Machine-learning estimates, not calculations

I4/mmm MoSi2(110) on Fm-3m K2PdCl6(111) was studied in estimated r2SCAN+rVV10 (remark: this method failed a lab check: work of separation), where its W_sep equals 1.2 J m-2. Fd-3m Si(111) on Fm-3m KBr(110) was studied in estimated r2SCAN+rVV10, where its W_sep equals 0.63 J m-2. tetragonal WSi2(110) grown on δ-NbN(100) was studied in estimated r2SCAN+rVV10, where its W_sep equals 2.79 J m-2. Within estimated r2SCAN+rVV10, hexagonal Sc5Si3(10-10) grown on tetragonal Y2BiO2(103) is found to have a W_sep of 2.07 J m-2. Within estimated r2SCAN+rVV10, B2 TiRe(111) grown on tetragonal WSi2(001) is found to have a W_sep of 5.57 J m-2. Within estimated r2SCAN+rVV10, Fm-3m TiC(100) on Fd-3m LaMg2(100) is found to have a W_sep of 2.22 J m-2. cubic LuS(100) grown on fluorite CaF2(110) was studied in estimated r2SCAN+rVV10 (remark: this method failed a lab check: work of separation), where its W_sep equals 1.18 J m-2. Within estimated r2SCAN+rVV10, orthorhombic MoO3(100) grown on chalcopyrite CaGeN2(110) is found to have a W_sep of 0.81 J m-2. Within estimated r2SCAN+rVV10, bcc Li(110) grown on orthorhombic ZnSiN2(010) (remark: this method failed a lab check: work of separation) is found to have a W_sep of 1.81 J m-2. Within estimated r2SCAN+rVV10, tetragonal Mo2B(211) grown on hcp Os(0001) is found to have a W_sep of 5.68 J m-2. Within estimated r2SCAN+rVV10, P6/mmm YB2(10-11) on P4/mbm KAlF4(001) (remark: this method failed a lab check: work of separation) is found to have a W_sep of 0.34 J m-2. tetragonal VNi3(001) grown on tetragonal BaTe2(112) was studied in estimated r2SCAN+rVV10 (remark: this method failed a lab check: work of separation), where its W_sep equals 1.87 J m-2.